Surrogate-model predictions

## diamond (C), Cd in place of one C atom paired with substitutional Pt on the C sublattice
ML-predicted HSE06 results
remark: shallow levels aren't counted
thermodynamic -1/-2 level above the valence band: 4.41 eV

## zinc-blende GaAs, Ge on the Ga site paired with a Te_As substitution
estimated HSE06 results
neutral binding energy: -0.1 eV

## bixbyite In2O3, Y-on-In substitution and interstitial C side by side
ML-predicted HSE06 results
energy gain upon Y_In(0) + C_i(+3) → Y_In–C_i(+3): 0.17 eV

## zinc-blende SiGe [F-43m], complex of substitutional In on the Ge site and H at an interstitial site at nearest-neighbour separation, an ordered alloy
surrogate HSE06 results
remark: shallow levels aren't counted
energy of the 0/-2 transition above the valence band top: 0.99 eV

## alpha-GaN, Hf substituting for Ga paired with Li on the Ga site
ML-HSE06 results
complex binding energy with E_F at mid-gap: 1.19 eV

## wurtzite AlN, P_N-Zn_Al complex
ML-predicted HSE06 results
remark: shallow levels aren't counted
transition level above valence band (+1/0): 1.29 eV

## Ga2O3 [C2/m], Mo hopping via vacancies, β-phase, on Ga's site, paired with a vacancy of Ga, charge 0
ML-estimated HSE06 results
kinetic barrier to long-range diffusion: 2.92 eV

## β-Si3N4, C in place of one Si atom next to a Zr_Si substitution
ML-predicted HSE06 results
binding energy (positive if they attract) (C_Si(+1) + Zr_Si(0) → C_Si–Zr_Si(+1)): 1.03 eV